# Approximate values from a learned model (not calculations)

a-Si0.85Al0.12Mg0.03Ox | ML-r2SCAN meta-GGA (remark: a learned potential made the glass) | formation energy -2.93 eV/atom
amorphous aluminum silicon lanthanum oxynitride (Al0.57Si0.37La0.06O1.007N0.452) | ML-r2SCAN meta-GGA (remark: a learned potential made the glass) | formation energy -2.46 eV/atom
a-Al0.42Si0.29La0.29Ox | ML-r2SCAN meta-GGA (remark: a learned potential made the glass) | formation energy -3.27 eV/atom
a-Si0.43Ta0.42Ti0.15Ox | ML-r2SCAN meta-GGA (remark: a learned potential made the glass) | formation energy -2.92 eV/atom
amorphous silicon aluminum scandium oxynitride (Si0.83Al0.1Sc0.07O1.668N0.165) | ML-r2SCAN meta-GGA (remark: a learned potential made the glass) | formation energy -2.77 eV/atom
amorphous Si77W19Al4 oxide | ML-r2SCAN meta-GGA (remark: a learned potential made the glass) | formation energy -2.76 eV/atom
a-Ga0.66S0.34 | ML-r2SCAN+D3 (remark: a learned potential made the glass) | formation energy -0.48 eV/atom
amorphous tantalum germanium lanthanum oxynitride (Ta0.59Ge0.27La0.14O1.113N0.742) | ML-r2SCAN meta-GGA (remark: a learned potential made the glass) | formation energy -2.06 eV/atom